Estimates for ideal, clean interfaces

ScAl3(100) with an Au(100) overlayer
functional: ML-r2SCAN+rVV10
separation work: 3.45 J m-2

Fddd RuGa2(001) on R-3m BaSiF6(11-20)
functional: ML-r2SCAN+rVV10
separation work: 0.54 J m-2

bcc W(111) with a CuAl2(101) overlayer
functional: ML-r2SCAN+rVV10
separation work: 4.29 J m-2

Ir(001) bonded to rutile-type OsO2(101)
functional: ML-r2SCAN+rVV10
remark: this method has passed no lab check, and failed one on pairs that react
ideal work of separation (W_sep): 3.2 J m-2

ZrC(100) with a Nb5Te4(100) overlayer
functional: ML-r2SCAN+rVV10
separation work: 0.35 J m-2

Ag(001) bonded to YB-terminated aluminium diboride-type YB2(11−21)
functional: ML-r2SCAN+rVV10
remark: this method has passed no lab check, and failed one on pairs that react
ideal work of separation (W_sep): 1.94 J m-2

ThCl4(100) with a Ti2N(110) overlayer
functional: ML-r2SCAN+rVV10
remark: this method failed a lab check: work of separation
separation work: 0.81 J m-2

Cmcm HfGe2(021) on F-43m CdS(110)
functional: ML-r2SCAN+rVV10
remark: this method failed a lab check: work of separation
separation work: 0.65 J m-2

TbAs(100) with a FeAl3Si2(001) overlayer
functional: ML-r2SCAN+rVV10
separation work: 1.93 J m-2

InTe(100) with an YB2(10-10) overlayer
functional: ML-r2SCAN+rVV10
separation work: 1.84 J m-2

TiAlN2(001) [rock salt (100)] with a RuB2(110) overlayer
functional: ML-r2SCAN+rVV10
separation work: 2.58 J m-2

B6O(0001) with a Pt(111) overlayer
functional: ML-r2SCAN+rVV10
remark: this method failed a lab check: work of separation
separation work: 4.61 J m-2

Pnnm PtGe2(010) on Pbcn W2C(111)
functional: ML-r2SCAN+rVV10
separation work: 3.19 J m-2

Si(100) with a LaRu2(100) overlayer
functional: ML-r2SCAN+rVV10
remark: this method failed a lab check: work of separation
separation work: 3.48 J m-2

NaMgAs(001) with a Cr2AlC(0001) overlayer
functional: ML-r2SCAN+rVV10
remark: this method failed a lab check: work of separation
separation work: 0.67 J m-2

Ir2Si(001) with a NdPt2(110) overlayer
functional: ML-r2SCAN+rVV10
separation work: 3.8 J m-2